Calculated results with some random noise added

Calculations on the nearest-neighbour configuration of Zn on the Ga sublattice and one C atom in place of a host N atom in hexagonal GaN with approximate HSE06 yield a ε(-1/-2) above the valence band maximum of 1.56 eV.

Calculations on O on the N site in wurtzite AlN with approximate HSE06 yield a E(+1/-1) − E_VBM of 4.55 eV.

With approximate HSE06, we obtain for the La_Hf-W_Hf complex in monoclinic HfO2 (P21/c) a location of ε(-1/-2) above the valence band edge of 5.45 eV.

Calculations on the 1NN complex of a single Al atom replacing Hf with substitutional N on the O site in HfZrO4 (Pc) (an ordered alloy) with approximate HSE06 yield a transition level above valence band (+3/+1) of 2.22 eV.

With approximate HSE06, we obtain for the Si_As substitutional defect adjacent to an empty As lattice site in zinc-blende GaAs (F-43m) a thermodynamic +2/0 level above the valence band of 0.36 eV.

With approximate HSE06, we obtain for Ca on Al's site next to Ti on Al's site in alpha-Al2O3 (R-3c) a E(+1/0) − E_VBM of 1.11 eV.

Calculations on substitutional Li on the Zn site immediately neighbouring one Al atom in place of a host Ga atom in InGaZnO4 (P2/m) (an ordered alloy) with approximate HSE06 yield a thermodynamic charge transition level (0/-1) from the valence band of -0.24 eV.

Calculations on a nearest-neighbor pair of the C vacancy and Mg in place of one C atom in diamond (C) with approximate HSE06 (remark: Mg_C–v_C(-3) may not be converged) yield a ε(-2/-3) − E_V of 4.19 eV.

Calculations on a nearest-neighbor pair of W at a Mo site and a C atom occupying a S site in 2H-MoS2 (P63/mmc) with approximate HSE06 (remark: at or just beyond a band edge in HSE06) yield a transition level above valence band (-1/-2) of 1.32 eV.

With approximate HSE06, we obtain for a nearest-neighbor pair of a vacant O site and F at an O site in rock-salt MgO (remark: at or just beyond a band edge in HSE06) a ε(+1/0) above the valence band maximum of 6.33 eV.

With approximate HSE06, we obtain for N occupying one Se site in the first coordination shell of one Ta atom in place of a host W atom in 2H-WSe2 (P63/mmc) a 0/-1 ionization level above the VBM of 0.21 eV.

With approximate HSE06, we obtain for the nearest-neighbour pair of La on the Zr sublattice and Ge at a site normally held by Zr in monoclinic ZrO2 (P21/c) (remark: the host may rearrange around Ge_Zr–La_Zr(+1)) a ε(+1/0) − E_V of 0.4 eV.

Calculations on a vacancy on the O sublattice in the first coordination shell of the O vacancy in Si2N2O (Cmc21) with approximate HSE06 (remark: v_O–v_O(+4) may not be converged) yield a transition level above valence band (+4/+2) of 0.56 eV.

With approximate HSE06, we obtain for Zn occupying one In site next to the In vacancy in bixbyite In2O3 (Ia-3) (remark: Zn_In–v_In(-4) may not be converged) a thermodynamic -1/-4 level above the valence band of 2.47 eV.

With approximate HSE06, we obtain for As on Ge's site next to a vacancy of Ge in diamond-cubic Ge (Fd-3m) a (-2/-3) level measured from the valence band maximum of 0.34 eV.

With approximate HSE06, we obtain for a complex of B at a Si site and C in place of one Si atom in 4H-SiC a transition level for 0/-1 relative to the VBM of 0.9 eV.

Calculations on N at a site normally held by O adjacent to the O monovacancy in quartz-type GeO2 with approximate HSE06 (remark: N_O–v_O(+2) has rearranged away from the named sites; a lower state of N_O–v_O(+2) may be missing; N_O–v_O(+1) has rearranged away from the named sites) yield a location of ε(+2/+1) above the valence band edge of 1.08 eV.

With approximate HSE06, we obtain for a nearest-neighbor pair of the O vacancy and P at a Si site in α-quartz SiO2 a ε(0/-1) − E_V of 6 eV.